Surrogate-model predictions

Formula	Symmetry	System	Functional	Remark	Result
beta-Ga2O3	C2/m	Li on Ga's site next to Te on O's site	ML-HSE	-	binding energy of the complex for Li<sub>Ga</sub><sup>2-</sup> + Te<sub>O</sub><sup>0</sup> ⇌ (Li<sub>Ga</sub>–Te<sub>O</sub>)<sup>2-</sup> (positive means attraction) 0.63 eV
zinc monoxide	P6<sub>3</sub>mc, hexagonal	migration of the Ge<sub>Zn</sub>–v<sub>Zn</sub> pair, wurtzite, neutral	ML-predicted HSE	-	migration barrier 1.69 eV
monoclinic HfO2	P21/c	Li on Hf's site next to interstitial Cu	estimated HSE	-	binding energy of the complex for neutral pair from neutral constituents (positive means attraction) 7.24 eV
Si2N2O	Cmc21	Cl on N's site next to interstitial F	surrogate HSE	-	binding energy of the complex for Cl<sub>N</sub><sup>1-</sup> + F<sub>i</sub><sup>1-</sup> ⇌ (Cl<sub>N</sub>–F<sub>i</sub>)<sup>2-</sup> (positive means attraction) 1.33 eV
wurtzite AlN	P63mc	Sn on Al's site next to Y on Al's site	ML-HSE	shallow levels aren't counted	(1+/1−) CTL below the CBM 1.23 eV
zinc-blende ZnSe	F-43m	F on Se's site next to a vacancy of Se	ML-estimated HSE	-	binding energy of the complex for neutral pair from neutral constituents (positive means attraction) 0.46 eV
zinc-blende gallium(III) antimonide	-	nearest-neighbor I<sub>Sb</sub>–Ga<sub>Sb</sub> pair	ML-estimated HSE	-	binding energy of the complex for neutral pair from neutral constituents (positive means attraction) 1.8 eV
2H-moly disulfide	-	nearest-neighbor Cu<sub>i</sub>–Al<sub>Mo</sub> pair	surrogate HSE	shallow levels aren't counted	(1−/2−) CTL above the VBM 0.55 eV